Machine-learning estimates, not calculations

Task: estimate the surrogate HSE06 result for a H_i interstitial next to a manganese interstitial in monoclinic HfO2.
Answer: complex binding energy for total charge +3 -0.28 eV